Estimated by a model fitted to DFT

zinc-blende GaAs, B on Ga's site next to interstitial C by ML-estimated HSE06 (remark: shallow levels aren't counted) -> transition level above valence band (0/-1) 1.1 eV
diamond cubic Si [Fd$\bar{3}$m, no. 227], vanadium interstitial complexed with a substitutional aluminum atom by ML-hybrid DFT (HSE06) (remark: shallow levels aren't counted) -> ε(+1/0) − E$_v$ 0.88 eV
zinc-blende GaSb, Ag on Ga's site next to Re on Ga's site by ML-HSE06 (remark: shallow levels aren't counted) -> transition level above valence band (0/-1) 0.47 eV
θ-Al2O3, substitutional Ni on the Al site immediately neighbouring substitutional Ca on the Al site by ML-predicted HSE06 (remark: shallow levels aren't counted) -> +1/0 ionization level above the VBM 0.53 eV